## amorphous SnO2-SrO-BaO (17 mol% SrO and 10 mol% BaO, balance SnO2)
ML-r2SCAN+rVV10 results
remark: a learned potential made the glass
E-modulus: 93 GPa

## amorphous Ga2O3-SnO2-ZnO (38 mol% ZnO and 22.7 mol% Ga2O3, balance SnO2)
ML-r2SCAN+rVV10 results
remark: a learned potential made the glass
E-modulus: 116 GPa

## amorphous SnO2-GeO2-In2O3 (20.7 mol% GeO2 and 8.7 mol% In2O3, balance SnO2)
ML-r2SCAN+rVV10 results
remark: a learned potential made the glass
E-modulus: 114 GPa

## amorphous B0.68H0.11N0.11C0.1 (ρ = 2.050 g/cm³)
ML-r2SCAN+rVV10 results
remark: a learned potential made the glass
E-modulus: 225 GPa

## amorphous N–H (60 at.% N and 40 at.% H, ρ = 2.347 g/cm³)
ML-r2SCAN+rVV10 results
remark: a learned potential made the glass
E-modulus: 190 GPa

## amorphous Hf88Ti8Pt4 oxide
ML-r2SCAN+rVV10 results
remark: a learned potential made the glass
E-modulus: 147 GPa

## amorphous In2O3-TiO2 (43.8 mol% TiO2, balance In2O3)
ML-r2SCAN+rVV10 results
remark: a learned potential made the glass
E-modulus: 110 GPa

## amorphous Te56Ge33Hf11
ML-r2SCAN+rVV10 results
remark: a learned potential made the glass
E-modulus: 28.6 GPa